Estimated by a model fitted to DFT

zinc thioaluminate (111) [Fd-3m] on a RbHoSe$_2$(0001) [R-3m] substrate was studied in ML-estimated r2SCAN+rVV10, where its W$_{sep}$ equals 0.82 J m-2.